ML-r2SCAN predicts that intermetallic Lu$_{6}$GaAg$_{6}$Sn$_{7}$ (C2, monoclinic) has an atomisation energy per atom of 3.90 eV atom⁻¹.

ML-r²SCAN+rVV10 predicts that FrNbSe$_{2}$ (francium niobium selenide) (P6$_{3}$/mmc, hexagonal) has an atomisation energy per atom of 4.44 eV atom⁻¹.

ML-r2SCAN predicts that Sc$_{6}$NpO$_{12}$ (scandium neptunium oxide) (R$\bar{3}$, rhombohedral) has an atomisation energy per atom of 7.04 eV atom⁻¹.

ML-r2SCAN gives Y$_{2}$CuSi$_{3}$ (yttrium copper silicide) (Imm2, orthorhombic) an atomisation energy per atom of 5.09 eV atom⁻¹.

ML-r2SCAN gives WRuRhIr (Pmmm) an atomisation energy per atom of 7.01 eV atom⁻¹.

ML-r2SCAN gives Cs$_{2}$Pd$_{3}$O$_{4}$ (cesium palladium oxide) (Ibam, orthorhombic) an atomisation energy per atom of 3.77 eV atom⁻¹.

ML-r2SCAN predicts that intermetallic Au$_{5}$GaNb$_{2}$ (Pbam, orthorhombic) has an atomisation energy per atom of 4.23 eV atom⁻¹.

ML-r2SCAN gives YScIn$_{2}$S$_{6}$ (yttrium scandium indium sulfide) (R3, rhombohedral) an atomisation energy per atom of 4.53 eV atom⁻¹.

ML-r2SCAN gives Ba2AuBi (Fm-3m) an atomisation energy per atom of 3.47 eV atom⁻¹.

ML-r2SCAN gives intermetallic Co$_{2}$PtZn$_{9}$ (P4/mmm, tetragonal) an atomisation energy per atom of 2.47 eV atom⁻¹.

ML-r2SCAN predicts that LuMn$_{3}$Al$_{4}$CoRh$_{3}$ (P$\bar{3}$m1, trigonal) has an atomisation energy per atom of 4.77 eV atom⁻¹.

ML-r2SCAN predicts that TbSc$_{3}$Ti$_{2}$FeCo (R$\bar{3}$, rhombohedral) has an atomisation energy per atom of 4.42 eV atom⁻¹.